A fitted model's guesses for known or invented materials:

crystal & method & remark & gate threshold voltage shift [V] \\
\hline
amorphous SiO₂/HfO₂ stack with an oxide layer whose cations are 75% bismuth and 25% actinium & ML-DFT-r2SCAN & a learned potential made the glass; this method failed a lab check; the HfO2 is largely crystalline & -0.748 \\
amorphous SiO2/HfO2 with an oxide layer of Sr & ML-DFT-r2SCAN & a learned potential made the glass; this method failed a lab check; the HfO2 is largely crystalline & -1.148 \\
amorphous SiO₂/HfO₂ stack with an oxide layer whose cations are 50% boron and 50% titanium & ML-DFT-r2SCAN & a learned potential made the glass; this method failed a lab check; the HfO2 is largely crystalline & -0.112 \\
a-SiO₂/a-HfO₂ (oxide layer: 50% Ga + 50% In, 10.9×10¹⁴ cations/cm²) & ML-DFT-r2SCAN & a learned potential made the glass; this method failed a lab check; the HfO2 is largely crystalline & -0.037 \\
amorphous SiO₂/HfO₂ stack with an oxide layer whose cations are 75% tungsten and 25% magnesium & ML-DFT-r2SCAN & a learned potential made the glass; this method failed a lab check; the HfO2 is largely crystalline & -0.194 \\
amorphous SiO₂/HfO₂ stack with an oxide layer whose cations are 75% sodium and 25% yttrium & ML-DFT-r2SCAN & a learned potential made the glass; this method failed a lab check; the HfO2 is largely crystalline & -1.359 \\
amorphous SiO₂/HfO₂ stack with an oxide layer whose cations are 75% lead and 25% samarium & ML-DFT-r2SCAN & a learned potential made the glass; this method failed a lab check; the HfO2 is largely crystalline & -0.814 \\
amorphous SiO2/HfO2 with an oxide layer of 50% Tb and 50% V & ML-DFT-r2SCAN & a learned potential made the glass; this method failed a lab check; the HfO2 is largely crystalline & -0.234 \\
amorphous SiO2/HfO2 with an oxide layer of Al, at 3.6×10¹⁴ cations/cm² & ML-DFT-r2SCAN & a learned potential made the glass; this method failed a lab check; the HfO2 is largely crystalline & 0.200 \\
amorphous SiO₂/HfO₂ stack with an oxide layer whose cations are 50% samarium and 50% tantalum & ML-DFT-r2SCAN & a learned potential made the glass; this method failed a lab check; the HfO2 is largely crystalline & -0.246 \\
amorphous SiO2/HfO2 with an oxide layer of 50% Na and 50% Sn & ML-DFT-r2SCAN & a learned potential made the glass; this method failed a lab check; the HfO2 is largely crystalline & -0.837 \\
amorphous SiO2/HfO2 with an oxide layer of 50% Lu and 50% V & ML-DFT-r2SCAN & a learned potential made the glass; this method failed a lab check; the HfO2 is largely crystalline & -0.120 \\